Estimates, from a fitted model

ML-estimated static dielectric constant of Mg0.9Sr0.1O at 300 K: 11.0
Table 1. Selected properties of Bi₀.₁₆Y₀.₈₄VO₄. ML-estimated dielectric constant: 14.3